trigonal Ca₃Mn₂GeO₉ (P3̄m1); ML-r2SCAN+U and HSE06; static dielectric constant 33.5
monoclinic barium pentafluoroaluminate (C2/c); ML-r²SCAN; static dielectric constant 7.1
tetragonal CuAlSnS₄ (P4₁22); ML-r2SCAN and r2SCAN+rVV10; static dielectric constant 12.2
C14H14Cl2N4Zn (P21); ML-r2SCAN+rVV10 and HSE06; static dielectric constant 3.96
triclinic Gd₂Pt(SO₄)₂(HfO₃)₂ (P1̄); ML-r2SCAN+U and PBEsol+U; static dielectric constant 11.5
n-decane (C₁₀H₂₂); ML-r²SCAN; static dielectric constant 3.76
triclinic CsSe₄S₅ (P1̄); ML-r2SCAN and PBEsol+U; static dielectric constant 8.0
tetragonal K₉GdTe₆ (I4/m); ML-r2SCAN+rVV10 and PBEsol; static dielectric constant 7.6
triclinic Cs₂HgGe₂Te₄Se₂ (P1); ML-r2SCANh; static dielectric constant 10.4
monoclinic KNaZnO₂ (C2/c); ML-r²SCAN; static dielectric constant 10.2
cubic Fr₂NaVCl₆ (Fm3̄m); ML-r2SCAN+U+rVV10 and HSE06; static dielectric constant 6.13
tetragonal Ba₂AlO₃F (P4/nmm); ML-r²SCAN; static dielectric constant 14.6